Estimated by a model fitted to DFT

crystal	method	remark	result
Pt(111)/Bi2O3(−101)	ML-predicted r2SCAN+rVV10	this method failed a lab check: a work of adhesion's change between two substrates	interface separation energy 1.1 J/m2
Cu(100) [Fm-3m] deposited on Cu2CdGeTe4(001) [I-42m]	ML-predicted r2SCAN+rVV10	this method failed a lab check: work of separation	work of separation per unit area 1.6 J/m2